# Surrogate-model predictions for possibly hypothetical materials (not first-principles results)

- RbIr2B2 [I4/mmm]: ML-r²SCAN+rVV10 compression modulus 73 GPa